# Predictions of a model fitted to DFT (not calculations)

[ML-DFT (r2SCAN)] amorphous In8P92 (remark: a learned potential made the glass): total dielectric constant (electronic + ionic) = 12.8
[ML-DFT (r2SCAN)] amorphous Al-Ga-Si-P-O (cation ratio Al:Ga:Si:P = 74:15:6:5) (remark: a learned potential made the glass): total dielectric constant (electronic + ionic) = 8.3
[ML-DFT (r2SCAN)] amorphous Se81Zr19 oxynitride with 27% N (remark: a learned potential made the glass): total dielectric constant (electronic + ionic) = 11.8
[ML-DFT (r2SCAN)] amorphous Al-Hf-Ti-O (cation ratio Al:Hf:Ti = 48:37:15) (remark: a learned potential made the glass): total dielectric constant (electronic + ionic) = 15.0
[ML-DFT (r2SCAN)] amorphous Te-Si-Al-O (cation ratio Te:Si:Al = 57:36:7) (remark: a learned potential made the glass): total dielectric constant (electronic + ionic) = 11.7
[ML-DFT (r2SCAN)] amorphous Te15Se85 (remark: a learned potential made the glass): total dielectric constant (electronic + ionic) = 12.0
[ML-DFT (r2SCAN)] amorphous H60N24Hf9O7 at 2.284 g/cm³ (remark: a learned potential made the glass): total dielectric constant (electronic + ionic) = 8.6
[ML-DFT (r2SCAN)] amorphous Zn-Ga-Mg-Al-O (cation ratio Zn:Ga:Mg:Al = 50:23:18:9) (remark: a learned potential made the glass): total dielectric constant (electronic + ionic) = 11.2
[ML-DFT (r2SCAN)] amorphous germanium-tellurium-sulfur (21 at.% Ge, 34 at.% Te and 45 at.% S) (remark: a learned potential made the glass): total dielectric constant (electronic + ionic) = 12.0
[ML-DFT (r2SCAN)] amorphous germanium-tellurium-selenium-sulfur (9 at.% Ge, 6 at.% Te, 21 at.% Se and 64 at.% S) (remark: a learned potential made the glass): total dielectric constant (electronic + ionic) = 6.60
[ML-DFT (r2SCAN)] amorphous aluminum-niobium-oxygen-hydrogen (39 at.% Al, 18 at.% Nb, 8 at.% O and 35 at.% H, 2.209 g/cc) (remark: a learned potential made the glass): total dielectric constant (electronic + ionic) = 12.9
[ML-DFT (r2SCAN)] amorphous Hf34.3Al7O17.6N41.1 (remark: a learned potential made the glass): total dielectric constant (electronic + ionic) = 23.7
[ML-DFT (r2SCAN)] amorphous Ta52Si48 oxide (remark: a learned potential made the glass): total dielectric constant (electronic + ionic) = 9.1
[ML-DFT (r2SCAN)] amorphous W-doped ZnO (21 cation % W) (remark: a learned potential made the glass): total dielectric constant (electronic + ionic) = 13.6
[ML-DFT (r2SCAN)] amorphous Zn58Al42 oxide (remark: a learned potential made the glass): total dielectric constant (electronic + ionic) = 10.4
[ML-DFT (r2SCAN)] amorphous B35Ti32Ge18Zr15 oxide (remark: a learned potential made the glass): total dielectric constant (electronic + ionic) = 11.9
[ML-DFT (r2SCAN)] amorphous In82Sr18 oxide (remark: a learned potential made the glass): total dielectric constant (electronic + ionic) = 15.1
[ML-DFT (r2SCAN)] amorphous In-Zn-W-Sn-O (cation ratio In:Zn:W:Sn = 39:28:20:13) (remark: a learned potential made the glass): total dielectric constant (electronic + ionic) = 15.7
[ML-DFT (r2SCAN)] amorphous As34Al11Ge26Se29 (remark: a learned potential made the glass): total dielectric constant (electronic + ionic) = 16.0
[ML-DFT (r2SCAN)] amorphous zinc-hafnium-sulfur (37 at.% Zn, 18 at.% Hf and 45 at.% S) (remark: a learned potential made the glass): total dielectric constant (electronic + ionic) = 15.3
[ML-DFT (r2SCAN)] amorphous Si18.2Zr11.5B9.9O33.3N27.2 (remark: a learned potential made the glass): total dielectric constant (electronic + ionic) = 10.6
[ML-DFT (r2SCAN)] amorphous B-Si-Al-O (cation ratio B:Si:Al = 39:33:28) (remark: a learned potential made the glass): total dielectric constant (electronic + ionic) = 4.43
[ML-DFT (r2SCAN)] amorphous (Zr0.83Ti0.17)O2 (remark: a learned potential made the glass): total dielectric constant (electronic + ionic) = 24.7
[ML-DFT (r2SCAN)] amorphous Ge-Si-Nb-O (cation ratio Ge:Si:Nb = 63:23:14) (remark: a learned potential made the glass): total dielectric constant (electronic + ionic) = 6.05
[ML-DFT (r2SCAN)] amorphous (Ba0.96Sr0.04)O (remark: a learned potential made the glass): total dielectric constant (electronic + ionic) = 17.8
[ML-DFT (r2SCAN)] amorphous Si67Y18Ti15 oxide (remark: a learned potential made the glass): total dielectric constant (electronic + ionic) = 7.5
[ML-DFT (r2SCAN)] amorphous Hf90Y8Ti2 oxide (remark: a learned potential made the glass): total dielectric constant (electronic + ionic) = 19.5
[ML-DFT (r2SCAN)] amorphous Si-Al-Ba-O (cation ratio Si:Al:Ba = 56:30:14) (remark: a learned potential made the glass): total dielectric constant (electronic + ionic) = 6.45
[ML-DFT (r2SCAN)] amorphous Si27.2Al4.8W2O62.7N3.3 (remark: a learned potential made the glass): total dielectric constant (electronic + ionic) = 4.53
[ML-DFT (r2SCAN)] amorphous SiC0.354N0.729 (2.334 g/cc) (remark: a learned potential made the glass): total dielectric constant (electronic + ionic) = 9.0
[ML-DFT (r2SCAN)] amorphous silicon-arsenic-selenium-sulfur (24 at.% Si, 33 at.% As, 21 at.% Se and 22 at.% S) (remark: a learned potential made the glass): total dielectric constant (electronic + ionic) = 7.7
[ML-DFT (r2SCAN)] amorphous Mo94Si6 oxynitride with 24% N (remark: a learned potential made the glass): total dielectric constant (electronic + ionic) = 17.3